# ML estimates for materials that may not exist (not simulated directly)

Calculations on Fdd2 Ba3P4(110) on P-4m2 Ga2AsP(100) [zincblende (110)] with ML-r²SCAN+rVV10 with HSE06 band edges yield a VBM of Ba3P4 relative to Ga2AsP of 0.15 eV. With ML-r²SCAN+rVV10 with HSE06 band edges, we obtain for cubic InSb(110) deposited on trigonal MgO2H2(0001) a VBM of InSb relative to MgO2H2 of 0.96 eV. Calculations on P63/mmc BN(0001) on P-3m1 SrZn2As2(0001) with ML-r²SCAN+rVV10 with HSE06 band edges yield a VBM of BN relative to SrZn2As2 of -2.37 eV. With ML-r²SCAN+rVV10 with HSE06 band edges, we obtain for cubic CdSe(111)A deposited on tetragonal BaHI(001) a VBM of CdSe relative to BaHI of 0.51 eV. With ML-r²SCAN+rVV10 with HSE06 band edges, we obtain for cubic ZnSe(100) deposited on rhombohedral KPrO2(10-14) (remark: 4f levels left out) a VBM of ZnSe relative to KPrO2 of 1.40 eV. Calculations on monoclinic SrNb2O6(101) deposited on cubic FeS2(100) with ML-r²SCAN+rVV10 with HSE06 band edges yield a VBM of SrNb2O6 relative to FeS2 of -1.91 eV. Calculations on cubic TbNiSb(110) deposited on cubic AlAs(110) with ML-r²SCAN+rVV10 with HSE06 band edges (remark: 4f levels left out) yield a VBM of TbNiSb relative to AlAs of 0.91 eV. With ML-r²SCAN+rVV10 with HSE06 band edges, we obtain for cubic CrN(100) deposited on orthorhombic Al4CO4(010) a VBM of CrN relative to Al4CO4 of 2.45 eV. With ML-r²SCAN+rVV10 with HSE06 band edges, we obtain for cubic SrTe(100) deposited on cubic Ge(100) a VBM of SrTe relative to Ge of -1.38 eV. Calculations on cubic PbSe(111) deposited on tetragonal InGaAs2(112) [zincblende (110)] with ML-r²SCAN+rVV10 with HSE06 band edges yield a VBM of PbSe relative to InGaAs2 of 0.34 eV. With ML-r²SCAN+rVV10 with HSE06 band edges, we obtain for orthorhombic TlI(001) deposited on tetragonal CuGaSe2(110) a VBM of TlI relative to CuGaSe2 of -0.94 eV. Calculations on R-3m Al4C3(0001) on R3m ZrCl2(0001) with ML-r²SCAN+rVV10 with HSE06 band edges yield a VBM of Al4C3 relative to ZrCl2 of -0.17 eV. Calculations on hexagonal WSe2(0001) deposited on cubic AlAs(110) with ML-r²SCAN+rVV10 with HSE06 band edges yield a VBM of WSe2 relative to AlAs of 0.60 eV. With ML-r²SCAN+rVV10 with HSE06 band edges, we obtain for Pnma YF3(101) on P42/mnm ZnSb2O6(100) a VBM of YF3 relative to ZnSb2O6 of -2.25 eV. With ML-r²SCAN+rVV10 with HSE06 band edges, we obtain for F-43m NbFeSb(100) on I-4 BAsO4(100) a VBM of NbFeSb relative to BAsO4 of 4.77 eV. With ML-r²SCAN+rVV10 with HSE06 band edges, we obtain for orthorhombic SrV2O6(001) deposited on kesterite Cu2ZnSnS4(100) a VBM of SrV2O6 relative to Cu2ZnSnS4 of -2.49 eV. Calculations on cubic Rb2O(111) deposited on cubic CoCr2O4(111) with ML-r²SCAN+rVV10 with HSE06 band edges yield a VBM of Rb2O relative to CoCr2O4 of 0.76 eV. Calculations on cubic Li2Se(110) deposited on trigonal La2O2S(01-11), fit 3 with ML-r²SCAN+rVV10 with HSE06 band edges yield a VBM of Li2Se relative to La2O2S of 0.66 eV. With ML-r²SCAN+rVV10 with HSE06 band edges, we obtain for Pmn21 Cu2MgSiS4(010) on F-43m ZnS(100) a VBM of Cu2MgSiS4 relative to ZnS of 0.18 eV. Calculations on P-3m1 Pr2O3(0001) on I4/mmm Bi2O2Se(103) with ML-r²SCAN+rVV10 with HSE06 band edges (remark: 4f levels left out) yield a VBM of Pr2O3 relative to Bi2O2Se of -1.44 eV. With ML-r²SCAN+rVV10 with HSE06 band edges, we obtain for cubic SnTe(100) deposited on cubic Si(111), fit 3 a VBM of SnTe relative to Si of 0.61 eV. With ML-r²SCAN+rVV10 with HSE06 band edges, we obtain for hexagonal K3P(10-10) deposited on monoclinic SrNb2O6(010) a VBM of K3P relative to SrNb2O6 of 3.80 eV. Calculations on hexagonal Sr3GaN3(0001) deposited on orthorhombic Rb2PtS2(011) with ML-r²SCAN+rVV10 with HSE06 band edges yield a VBM of Sr3GaN3 relative to Rb2PtS2 of 0.09 eV. With ML-r²SCAN+rVV10 with HSE06 band edges, we obtain for wolframite InNbO4(010) deposited on tetragonal CuGaS2(110) a VBM of InNbO4 relative to CuGaS2 of -2.52 eV. Calculations on β-BeO2H2(001) deposited on cubic SrO(100) with ML-r²SCAN+rVV10 with HSE06 band edges yield a VBM of BeO2H2 relative to SrO of -2.13 eV. With ML-r²SCAN+rVV10 with HSE06 band edges, we obtain for orthorhombic MgSiN2(100) deposited on rhombohedral KDyS2(0001), fit 2 (remark: 4f levels left out) a VBM of MgSiN2 relative to KDyS2 of -3.08 eV. Calculations on antifluorite K2S(111) deposited on monoclinic ZnSiO3(110) with ML-r²SCAN+rVV10 with HSE06 band edges yield a VBM of K2S relative to ZnSiO3 of 3.62 eV. With ML-r²SCAN+rVV10 with HSE06 band edges, we obtain for P42/nmc ZrO2(001) on P-3m1 La2O2S(0001), fit 3 a VBM of ZrO2 relative to La2O2S of -1.57 eV. Calculations on Pnma TlAgTe(101) on Fm-3m Li2Se(110) with ML-r²SCAN+rVV10 with HSE06 band edges yield a VBM of TlAgTe relative to Li2Se of 1.25 eV. Calculations on trigonal La2O2Se(0001) deposited on trigonal SiO2(10-10) with ML-r²SCAN+rVV10 with HSE06 band edges yield a VBM of La2O2Se relative to SiO2 of 2.94 eV. With ML-r²SCAN+rVV10 with HSE06 band edges, we obtain for P21/m HfS3(001) on Cmc21 Gd3GaO6(110) (remark: 4f levels left out) a VBM of HfS3 relative to Gd3GaO6 of -0.53 eV. Calculations on monoclinic MgWO4(010) deposited on TiO2(101) (P42/mnm) with ML-r²SCAN+rVV10 with HSE06 band edges yield a VBM of MgWO4 relative to TiO2 of -0.99 eV.